According to ML-hybrid DFT (HSE06), Nb24Al16Ga5Ni3 (No. 212) has an estimated band gap of 0.00 eV.